Surrogate-model predictions

Compound & Space group & Case & Theory & Remark & Result \\
\hline
alpha-Al2O3 & R-3c & Ge-on-Al substitution adjacent to the In-on-Al substitution & ML-predicted HSE06 & - & reaction energy gain for Ge_Al(+1) + In_Al(0) → Ge_Al–In_Al(+1) 0.06 eV \\
HfO2 & P21/c & Se hopping via vacancies, monoclinic, on O's site, paired with a vacancy of O, charge -2 & estimated HSE06 & - & hopping barrier for long-range diffusion 3.61 eV \\
monoclinic ZrO2 & - & complex of P at a site normally held by O and the O vacancy at nearest-neighbour separation & ML-estimated HSE06 & - & fixed-charge binding energy (q = 0) 0.85 eV \\
Hf0.5Zr0.5O2 in hafnia's polar orthorhombic form, with Hf and Zr in alternate (001) planes & - & first-neighbour pair formed by the Be_Hf substitutional defect and the Ca_Hf substitutional defect & ML-HSE06 & - & binding energy (positive if they attract) (between neutral defects) 1.76 eV \\
α-quartz SiO2 & - & complex of Ge substituting for Si and interstitial Li at nearest-neighbour separation & ML-estimated HSE06 & shallow levels aren't counted & +1/-1 ionization level above the VBM 5.45 eV \\
4H-SiC & - & 1NN complex of Be occupying one Si site with the Ni_i defect & surrogate HSE06 & shallow levels aren't counted & 0/-1 charge-state transition energy above the VBM 1.49 eV \\
β-Si3N4 & - & Ag-on-Si substitution directly beside Ag substituting for Si & ML-HSE06 & - & neutral binding energy 0.81 eV \\
diamond cubic Si & Fd-3m & N in place of one Si atom paired with an extra, interstitial Si atom & surrogate HSE06 & shallow levels aren't counted & ε(+1/-1) above the valence band maximum 0.66 eV \\
Cu2O & Pn-3m & Si migration by the interstitial mechanism, cuprite, charge +4 & ML-r2SCAN & - & migration barrier 1.15 eV \\
anatase TiO2 & I41/amd & Li on Ti's site next to Si on O's site & estimated HSE06 & shallow levels aren't counted & transition level below conduction band (-1/-3) 0.17 eV \\
wurtzite AlN & - & substitutional Mn on the Al site in the first coordination shell of N at an interstitial site & estimated HSE06 & shallow levels aren't counted & transition level above valence band (-1/-2) 3.85 eV \\
bixbyite In2O3 & Ia-3 & interstitial Mn beside W at an In site & estimated HSE06 & shallow levels aren't counted & +5/+4 thermodynamic level (from VBM) 1.04 eV \\
zinc-blende BAs & - & Sr on the B site paired with a B vacancy in the -2 charge state & ML-estimated r2SCAN & - & diffusion barrier 3.7 eV \\
beta-Ga2O3 & C2/m & nearest-neighbor pair of tin in place of one gallium atom and a nitrogen atom occupying an oxygen site & estimated HSE06 & shallow levels aren't counted & E_C − ε(+1/0) 2.49 eV \\
rhombohedral perovskite LaAlO3 & - & In on La's site next to Mg on Al's site & estimated HSE06 & - & defect-pair binding energy for In_La(0) + Mg_Al(0) → In_La–Mg_Al(0) 0.38 eV \\
bulk 2H-WSe2 & - & Si_W-Zn_W complex & ML-predicted HSE06 & - & binding energy for Si_W(0) + Zn_W(-1) → Si_W–Zn_W(-1) 0.48 eV \\
ZnTe & - & S_int, q = 0, zinc-blende & surrogate HSE06 & - & migration enthalpy 0.72 eV \\
InGaZnO4 & P2/m & diffusing Fe interstitials with charge +1, ordered crystalline & ML-r2SCAN & - & long-range migration barrier 0.38 eV \\
h-BN & P63/mmc & one Mo atom in place of a host B atom next to the N vacancy & surrogate HSE06 & - & binding energy of the complex formed via Mo_B(0) + v_N(+1) → Mo_B–v_N(+1) 3.92 eV \\
wurtzite ZnO & - & Sb in place of one Zn atom beside S substituting for O & surrogate HSE06 & shallow levels aren't counted & transition level above valence band (+3/+2) 1.5 eV \\
alpha-SnO & P4/nmm & substitutional S on the O site next to the F-on-O substitution & surrogate HSE06 & - & binding energy (positive if they attract) (Fermi level at the valence band's top) 0.07 eV \\
fluorite CaF2 & - & N_F-S_F pair & ML-HSE06 & - & binding energy (positive if they attract) (between neutral defects) 3.19 eV \\
wurtzite GaN & - & nearest-neighbour configuration of the F_N substitutional defect and Na at a site normally held by Ga & ML-predicted HSE06 & - & binding energy (positive if they attract) (F_N(+2) + Na_Ga(-1) → F_N–Na_Ga(+1)) 2.21 eV \\